Estimates, from a fitted model

compound | ML-estimated thermal conductivity [W/(cm K)]
Dy1 H1 O2: 0.0339
Ca2Sn3H2Br8: 0.0061
Hg1 S3 Zr1 (Pnma): 0.0118
Mg3Bi2O6: 0.0276
F8 Gd1 Lu1 Rb2: 0.0203
Ho1 Si1 Te3: 0.0124
Ge1 S1 Se1: 0.0322
PAuS2: 0.0191
Sr3InAs3: 0.0121
Hg4Br7: 0.00494
CaTe$_{0.5}$S$_{0.5}$: 0.051
Ce4 P12 Zn1: 0.0237
Al1 K4 Se8: 0.0057
Ni1 O2: 0.61
As1 Se3 Tl1: 0.0065
Ca1 N1: 0.054
Ge1 Na8 S6: 0.0160
Ba1 Ge1 In2 Se6: 0.0054
Cr1 Cs1 O5 Yb2: 0.0269
Ag3TaNi1.57Se2.43: 0.0188
K1 Lu1 S8 W2: 0.0168
Be1 Ge3 H1 K1 O8: 0.0250
Cl8 Pb2 Rb1 Sb1: 0.00382
Mg3Al2Ge3O12: 0.0430
I7 Pt3: 0.0158
Li$_{2.1}$Al$_{0.9}$: 0.323
P63mc Al0.61B0.39N: 0.258
C2/m Mg$_{1.36}$Tm$_{0.001}$Mo$_{0.639}$O$_{4}$: 0.0378
ScBO$_{2.75}$Te$_{0.25}$: 0.069
Gd1 O10 Rh3 Sr4: 0.0208
Rb2SrAs7: 0.0081
O12 Se3 W1 Y2: 0.0156